Estimates for ideal, clean interfaces

Fd-3m Si(110) on Pnma CaTiO3(100)
functional: ML-predicted r²SCAN+rVV10
interface separation energy: 1.88 J m-2

Fm-3m HoS(100) on P63/mcm Zr5Si3(10-10)
functional: ML-predicted r²SCAN+rVV10
interface separation energy: 2.12 J m-2

P63/mmc Zn(0001) on Fm-3m ZrB12(100)
functional: ML-predicted r²SCAN+rVV10
interface separation energy: 1.97 J m-2

orthorhombic YGe3(010) on hexagonal Tm(10-10)
functional: ML-predicted r²SCAN+rVV10
interface separation energy: 3.28 J m-2

rhombohedral Ca2PI(0001) on orthorhombic Y3GaO6(110)
functional: ML-predicted r²SCAN+rVV10
interface separation energy: 0.28 J m-2

P-421c Pd4S(110) on Fm-3m Ag(100)
functional: ML-predicted r²SCAN+rVV10
interface separation energy: 2.82 J m-2

P21/m ZrSe3(001) on P-4m2 Ga2AsP(112) [zincblende (110)]
functional: ML-predicted r²SCAN+rVV10
interface separation energy: 0.36 J m-2

Fd-3m LaRu2(100) on Pnma Ba3GeO(010)
functional: ML-predicted r²SCAN+rVV10
remark: this method failed a lab check: work of separation
interface separation energy: 1.37 J m-2

R-3m PtCoO2(0001) on Pnma SrCaSn(001)
functional: ML-predicted r²SCAN+rVV10
remark: this method failed a lab check: work of separation
interface separation energy: 3.95 J m-2

cubic InTe(100) on hexagonal WC(10-10)
functional: ML-predicted r²SCAN+rVV10
interface separation energy: 1.14 J m-2

rhombohedral SrNiF6(10-10) on cubic SrS(100)
functional: ML-predicted r²SCAN+rVV10
interface separation energy: 0.87 J m-2

I4/m Hf5Te4(110) on Pm-3m Sc3InN(110)
functional: ML-predicted r²SCAN+rVV10
interface separation energy: 1.32 J m-2

Fm-3m BaTe(100) on I-42d CaGeN2(001)
functional: ML-predicted r²SCAN+rVV10
interface separation energy: 0.72 J m-2

cubic HfO2(111) on trigonal BaMg2Sb2(10-11)
functional: ML-predicted r²SCAN+rVV10
interface separation energy: 0.69 J m-2

orthorhombic LaOS(110) on hexagonal MoTe2(0001)
functional: ML-predicted r²SCAN+rVV10
interface separation energy: 0.42 J m-2

cubic Mg2Si(110) on cubic ZnAl2O4(110)
functional: ML-predicted r²SCAN+rVV10
interface separation energy: 1.4 J m-2

cubic MgS(100) on tetragonal ZnGeP2(100)
functional: ML-predicted r²SCAN+rVV10
interface separation energy: 0.82 J m-2

P63/mmc Tm(0001) on P213 CoSi(110)
functional: ML-predicted r²SCAN+rVV10
interface separation energy: 3.87 J m-2

orthorhombic RuGa2(001) on hexagonal LaSeF(0001)
functional: ML-predicted r²SCAN+rVV10
interface separation energy: 0.97 J m-2

monoclinic Pd7Se2(001) on cubic YMg(100)
functional: ML-predicted r²SCAN+rVV10
interface separation energy: 4.82 J m-2

tetragonal TiAlN2(001) [rock salt (100)] on cubic Ti3AlC(111)
functional: ML-predicted r²SCAN+rVV10
interface separation energy: 3 J m-2

hexagonal Ru7B3(10-10) on tetragonal SmSF(001)
functional: ML-predicted r²SCAN+rVV10
remark: this method failed a lab check: work of separation
interface separation energy: 1.96 J m-2

Pm-3m HoMg(100) on I4/mcm Nb5Ge3(110)
functional: ML-predicted r²SCAN+rVV10
interface separation energy: 3.17 J m-2

monoclinic In2Si2O7(010) on rhombohedral RbDyO2(10-11)
functional: ML-predicted r²SCAN+rVV10
interface separation energy: 1.37 J m-2

Ni(001) coating on NbB(111)
functional: ML-predicted r²SCAN+rVV10
remark: this method has passed no lab check, and failed one on pairs that react
work of interfacial separation per unit area: 4.59 J m-2

hexagonal Zr(0001) on cubic Cs2ZrCl6(111)
functional: ML-predicted r²SCAN+rVV10
remark: this method failed a lab check: work of separation
interface separation energy: 0.6 J m-2

Na(110) on Sc-ended ScB2(0001) (aluminium diboride structure)
functional: ML-predicted r²SCAN+rVV10
remark: this method has passed no lab check, and failed one on pairs that react
work of interfacial separation per unit area: 1.09 J m-2

trigonal ZrTe2(0001) on hexagonal CdS(10-10)
functional: ML-predicted r²SCAN+rVV10
remark: this method failed a lab check: work of separation
interface separation energy: 0.33 J m-2

cubic Pt(100) on hexagonal RhTe(10-11)
functional: ML-predicted r²SCAN+rVV10
interface separation energy: 2.83 J m-2

Nb(110) on RuSi(110) (caesium chloride structure)
functional: ML-predicted r²SCAN+rVV10
remark: this method has passed no lab check, and failed one on pairs that react
work of interfacial separation per unit area: 4.2 J m-2

I-4 Cu2ZnSnS4(001) on Pnma CaTiO3(010)
functional: ML-predicted r²SCAN+rVV10
interface separation energy: 1.19 J m-2

cubic Mo(100) on cubic TbMg(100)
functional: ML-predicted r²SCAN+rVV10
interface separation energy: 3.21 J m-2